Surrogate-model predictions

{"compound": "cubic Ge(111) with an orthorhombic CaAg(001) overlayer", "method": "ML-estimated r2SCAN+rVV10", "remark": "this method failed a lab check: work of separation", "interface separation energy [J m⁻²]": 2}
{"compound": "cubic LaPd3(100) with a tetragonal Mn2Au(001) overlayer", "method": "ML-estimated r2SCAN+rVV10", "interface separation energy [J m⁻²]": 3.4}
{"compound": "Pm-3m NdZn(100) on Fd-3m LiGa(111)", "method": "ML-estimated r2SCAN+rVV10", "interface separation energy [J m⁻²]": 1.8}
{"compound": "cubic BaZrO3(100) with a tetragonal CuAu(110) overlayer", "method": "ML-estimated r2SCAN+rVV10", "remark": "this method failed a lab check: work of separation", "interface separation energy [J m⁻²]": 1.1}
{"compound": "tetragonal CuAl2(101) with a hexagonal VB2(10-11) overlayer", "method": "ML-estimated r2SCAN+rVV10", "interface separation energy [J m⁻²]": 2.5}
{"compound": "cubic LaMg2(100) with an orthorhombic PtSi(100) overlayer", "method": "ML-estimated r2SCAN+rVV10", "interface separation energy [J m⁻²]": 3}
{"compound": "Ag(001) in contact with rock salt-type VN(001)", "method": "ML-estimated r2SCAN+rVV10", "remark": "this method has passed no lab check, and failed one on pairs that react", "work of interfacial separation per unit area [J m⁻²]": 1.4}
{"compound": "stannite-type Ag2ZnSnS4(001) with a tetragonal ZrAl3(001) overlayer", "method": "ML-estimated r2SCAN+rVV10", "remark": "this method failed a lab check: work of separation", "interface separation energy [J m⁻²]": 1.5}
{"compound": "tetragonal KAlF4(102) with a hexagonal MgB2(10-10) overlayer", "method": "ML-estimated r2SCAN+rVV10", "remark": "this method failed a lab check: work of separation", "interface separation energy [J m⁻²]": 0.6}
{"compound": "cubic CaF2(111) with a rhombohedral PdCoO2(01-12) overlayer", "method": "ML-estimated r2SCAN+rVV10", "remark": "this method failed a lab check: work of separation", "interface separation energy [J m⁻²]": 0.7}
{"compound": "Ni(111) in contact with scheelite-type LiYF4(112)", "method": "ML-estimated r2SCAN+rVV10", "remark": "this method failed a lab check: a work of adhesion's change between two substrates", "work of interfacial separation per unit area [J m⁻²]": 0.6}
{"compound": "B1 NaI(110) with a cubic PtP2(110) overlayer", "method": "ML-estimated r2SCAN+rVV10", "interface separation energy [J m⁻²]": 0.4}
{"compound": "Im-3m V(110) on P63/mmc AgAlO2(10-10)", "method": "ML-estimated r2SCAN+rVV10", "remark": "this method failed a lab check: work of separation", "interface separation energy [J m⁻²]": 3.6}
{"compound": "P4/mmm TiAlN2(001) [rock salt (100)] on P63/mmc MoSe2(0001)", "method": "ML-estimated r2SCAN+rVV10", "remark": "this method failed a lab check: work of separation", "interface separation energy [J m⁻²]": 1.2}
{"compound": "P6/mmm YCu5(11-21) on Fd-3m ZrMo2(111)", "method": "ML-estimated r2SCAN+rVV10", "interface separation energy [J m⁻²]": 3.8}
{"compound": "Cu3Au-type VIr3(100) with a cubic ScB12(100) overlayer", "method": "ML-estimated r2SCAN+rVV10", "interface separation energy [J m⁻²]": 6}
{"compound": "Fm-3m HfB12(110) on F-43m TaRuSb(110)", "method": "ML-estimated r2SCAN+rVV10", "remark": "this method failed a lab check: work of separation", "interface separation energy [J m⁻²]": 3.7}
{"compound": "cubic TmMg(100) with a tetragonal MoSi2(110) overlayer", "method": "ML-estimated r2SCAN+rVV10", "interface separation energy [J m⁻²]": 3.2}
{"compound": "cubic SnTe(111) with an α-Ta(111) overlayer", "method": "ML-estimated r2SCAN+rVV10", "remark": "this method failed a lab check: work of separation", "interface separation energy [J m⁻²]": 2.9}
{"compound": "wurtzite-stannite Cu2HgSiS4(010) with an orthorhombic Ag3AsS4(010) overlayer", "method": "ML-estimated r2SCAN+rVV10", "interface separation energy [J m⁻²]": 0.7}
{"compound": "B1 CdO(100) with a cubic CaF2(111) overlayer", "method": "ML-estimated r2SCAN+rVV10", "interface separation energy [J m⁻²]": 0.7}
{"compound": "orthorhombic LaRh(111) with a L21 Co2MnGe(100) overlayer", "method": "ML-estimated r2SCAN+rVV10", "interface separation energy [J m⁻²]": 3.2}
{"compound": "Na(110) in contact with Ti-ended 211 MAX-type Ti2GaC(0001)", "method": "ML-estimated r2SCAN+rVV10", "remark": "this method has passed no lab check, and failed one on pairs that react", "work of interfacial separation per unit area [J m⁻²]": 1.4}
{"compound": "cubic V3Si(100) with a hexagonal NbN(10-12) overlayer", "method": "ML-estimated r2SCAN+rVV10", "interface separation energy [J m⁻²]": 4}
{"compound": "orthorhombic Zn2SnO4(100) [spinel (110)] with a cubic Xe(110) overlayer", "method": "ML-estimated r2SCAN+rVV10", "interface separation energy [J m⁻²]": 0.3}
{"compound": "NaCl-type TbAs(100) with a trigonal Ta2C(10-10) overlayer", "method": "ML-estimated r2SCAN+rVV10", "interface separation energy [J m⁻²]": 2.9}
{"compound": "hexagonal MoSe2(0001) with a trigonal AgScSe2(10-10) overlayer", "method": "ML-estimated r2SCAN+rVV10", "interface separation energy [J m⁻²]": 0.3}
{"compound": "Fm-3m Fe3Al(111) on Fm-3m ScS(100)", "method": "ML-estimated r2SCAN+rVV10", "interface separation energy [J m⁻²]": 1.8}
{"compound": "cubic GaN(110) with a CsCl-type VTc(111) overlayer", "method": "ML-estimated r2SCAN+rVV10", "remark": "this method failed a lab check: work of separation", "interface separation energy [J m⁻²]": 3.1}
{"compound": "tetragonal Ta2Si(112) with a hexagonal YB2(10-10) overlayer", "method": "ML-estimated r2SCAN+rVV10", "interface separation energy [J m⁻²]": 5.6}
{"compound": "trigonal Ti3O(0001) with a cubic YPd3(111) overlayer", "method": "ML-estimated r2SCAN+rVV10", "interface separation energy [J m⁻²]": 4.3}
{"compound": "body-centered cubic V(100) with a D8m W5Si3(100) overlayer", "method": "ML-estimated r2SCAN+rVV10", "interface separation energy [J m⁻²]": 3.9}